ML-r2SCAN+rVV10 gives amorphous Ge7S76Te17 (remark: a learned potential made the glass) a gravimetric density of 2.99 g/cc.
ML-r2SCAN with HSE06 band edges predicts that the SiGe(100)–ScP interface (remark: this method failed a lab check) has an electron Schottky barrier of 0.45 eV.
ML-r2SCAN+rVV10 predicts that amorphous Al0.38Zr0.31Y0.2Nb0.11O1.765 (remark: a learned potential made the glass) has a gravimetric density of 4.65 g/cc.
ML-HSE06 with spin–orbit coupling predicts that the interface of InxGa1−xAs (x = 0.1875) with GaAs1−xSbx (x = 0.5625), strained to ZnSe0.375Te0.625 (001) (remark: this method failed a lab check) has a conduction-band offset (GaAs0.4375Sb0.5625 minus In0.1875Ga0.8125As) of 0.41 eV.
ML-r²SCAN gives the (131) surface of Ti3SnTe in Cmcm a γ_surf of 1.07 J m⁻².
ML-r²SCAN gives rhombohedral Bi7In8SeS8 in R3, No. 146 a ΔH_f of -0.42 eV atom⁻¹.
ML-r2SCAN+rVV10 gives the cubic ZnSe2(100)/tetragonal Zr3GeO8(101) interface (remark: this method failed a lab check) an interfacial work of separation of 0.82 J m⁻².
ML-HSE06 gives orthorhombic ordered ZrSn0.5Si1.5 in Imm2, No. 44 a ΔH_f of -0.51 eV atom⁻¹.